Machine-learning estimates, not calculations

formula	space group	case	theory	result
tetragonal SrTiO3	-	1NN complex of the O-on-Ti substitution with an interstitial Li atom	surrogate HSE06	binding energy, neutral complex from neutral partners 1.18 eV
c-BAs	-	extra N atom between lattice sites next to the V_B defect	ML-predicted HSE06	energy gain upon v_B(0) + N_i(0) → v_B–N_i(0) 2.37 eV
cassiterite (SnO2)	-	In substituting for Sn paired with W replacing a Sn atom	ML-HSE06	equilibrium binding energy at the conduction band's bottom 0.54 eV
wurtzite AlN	-	single Al vacancy with As substituting for N as its nearest neighbour	ML-predicted HSE06	pair binding energy at total charge +3 6.44 eV
zinc-blende InP	-	nearest-neighbour configuration of a single H interstitial and F occupying one P site	surrogate HSE06	binding energy for all-neutral constituents 1.59 eV
zinc-blende ZnSe	-	interstitial F atom immediately neighbouring Ga occupying one Se site	ML-predicted HSE06	complex binding energy for total charge 0 1.07 eV
α-quartz SiO2	-	Hf_Si-Te_O complex	ML-estimated HSE06	defect-pair binding energy for Hf_Si(0) + Te_O(+2) + 2 h⁺ → Hf_Si–Te_O(+4) 2.74 eV
β-Ga2O3	-	Ti_Ga-N_i pair	ML-estimated HSE06	reaction energy gain for Ti_Ga(+1) + N_i(-1) → Ti_Ga–N_i(0) 1.13 eV
zinc-blende GaAs	-	Fe occupying one Ga site and substitutional As on the Ga site side by side	ML-HSE06	binding energy for E_F pinned at the conduction band's bottom 0.12 eV
monoclinic HfO2	-	Li_Hf-Ni_i complex	ML-HSE06	binding energy at E_F = mid-gap 2.41 eV
germanium	-	substitutional Sb on the Ge site with an interstitial Ni atom as its nearest neighbour	estimated HSE06	fixed-charge binding energy (q = +1) -0.07 eV
wurtzite GaN	P63mc	arsenic replacing a nitrogen atom next to an extra, interstitial sodium atom	surrogate HSE06	neutral complex dissociation energy 0.26 eV
anatase TiO2	I41/amd	N on the O site beside Hf substituting for Ti	surrogate HSE06	binding energy for E_F pinned at the host's own trapped hole's level -0.17 eV
alpha-SnO	P4/nmm	complex of one Ga atom in place of a host Sn atom and one Cl atom in an interstitial position at nearest-neighbour separation	ML-estimated HSE06	binding energy (positive if they attract) (Ga_Sn(0) + Cl_i(+1) → Ga_Sn–Cl_i(+1)) 0.54 eV
bixbyite yttrium oxide	-	vanadium interstitial defect neighboring copper replacing yttrium	ML-predicted HSE06	binding energy (positive if they attract) (Fermi level at the conduction band's bottom) 0.75 eV
bixbyite In2O3	-	interstitial Co next to interstitial N	surrogate HSE06	binding energy of the 0 complex 1.14 eV
baddeleyite (ZrO2)	-	substitutional tin on the zirconium sublattice beside gallium in place of one zirconium atom	ML-HSE06	complex binding energy, Ga_Zr(0) + Sn_Zr(0) → Ga_Zr–Sn_Zr(0) 0.19 eV
zinc-blende ZnTe	-	Ta on Zn's site next to interstitial Ni	ML-predicted HSE06	binding energy of the +2 complex -0.17 eV
B1 MgO	-	nearest-neighbor pair of a Ni atom at an interstitial site and Ga replacing a Mg atom	estimated HSE06	fixed-charge binding energy (q = +1) 0.38 eV
wurtzite ZnO	-	1NN complex of a single Zr atom replacing Zn with Si on the Zn sublattice	surrogate HSE06	binding energy (positive if they attract) (Fermi level at the valence band's top) -1.65 eV
zinc-blende GaSb	-	vacancy of Sb next to interstitial Cl	surrogate HSE06	binding energy for E_F pinned at the conduction band's bottom 1.21 eV
rhombohedral LaAlO3	-	P occupying one Al site in the first coordination shell of B at a site normally held by La	ML-estimated HSE06	pair binding energy at total charge +2 0.72 eV
θ-Al2O3	-	I on the O site paired with Se in place of one O atom	ML-predicted HSE06	binding energy with the Fermi level at the conduction band's bottom 0.71 eV
diamond	-	1NN complex of Nb occupying one C site with the Cr interstitial	ML-predicted HSE06	binding energy associated with Nb_C(+1) + Cr_i(+1) → Nb_C–Cr_i(+2) 0.52 eV